Estimated by a model fitted to DFT

monoclinic HfO2, Mg_Hf-O_Hf complex by ML-estimated HSE06 => neutral complex dissociation energy 1.48 eV
HfZrO4 in Pc, nearest-neighbor pair of an extra, interstitial potassium atom and substitutional tungsten on the hafnium sublattice, an ordered alloy by estimated HSE06 => binding energy (positive if they attract) (W_Hf(-4) + K_i(+1) → W_Hf–K_i(-3)) 1.37 eV
θ-Al2O3, Fe_Al-H_i pair by ML-estimated HSE06 => binding energy (positive if they attract) (Fermi level at the conduction band's bottom) -0.2 eV
4H-SiC in P63mc, Si monovacancy adjacent to substitutional Re on the C site by estimated HSE06 => reaction energy gain for Re_C(0) + v_Si(-2) → Re_C–v_Si(-2) 5.95 eV